At the ML-RPBE level, the (10$\bar{1}$) face of Y$_{2}$ScSi (P2$_{1}$/m) shows an adsorption energy of O by RPBE of -3.2 eV.
At the ML-r²SCAN level, Tl$_{2}$Sc$_{4}$N$_{3}$ (P$\bar{3}$m1) shows a bulk modulus of 114 GPa.
At the ML-r²SCAN with HSE06 band edges level, Sc3CoC4 on 4H-SiC(0001) (remark: this method failed a lab check) shows an electron barrier of 1.3 eV.
At the ML-RPBE level, the (111) face of Ti$_{2}$Pd$_{2}$Cu (Cmcm) shows an adsorption energy of H by RPBE of -0.5 eV.
According to ML-r²SCAN, Sr$_{5}$Al$_{5}$B$_{6}$P$_{4}$ (P6$_{3}$/mmc) has a plasma frequency of 2.1 eV.
At the ML-r²SCAN and r²SCAN+rVV10 level, AlSe2 (C2/m) shows a static dielectric constant of 10.
At the ML-r²SCAN level, Ti$_{2}$Rh$_{3}$Ge$_{5}$ (Ibam) shows a formation energy of -0.5 eV/atom.
At the ML-GGA-PBEsol level, NiZn$_{2}$ (Immm) shows a resistivity at 300 K of 7 μΩ cm.
According to ML-r²SCAN, NbNi in contact with a-SiO$_{2}$ (remark: a learned potential made the glass; this method failed a lab check) has an effective work function of 4.1 eV.
At the ML-r²SCAN with HSE06 band edges level, Hf$_{2}$Cu on a H-terminated diamond(111) substrate (remark: this method failed a lab check) shows an electron barrier of 4.6 eV.
At the ML-r²SCAN level, crystalline Zr3ScC4 on amorphous HfO2 (remark: a learned potential made the glass) shows a unrelaxed work of separation of 3.6 J/m².
At the ML-r²SCAN level, Ge$_{0.45}$As$_{0.07}$B$_{0.48}$ glass (remark: a learned potential made the glass) shows a static dielectric constant of 18.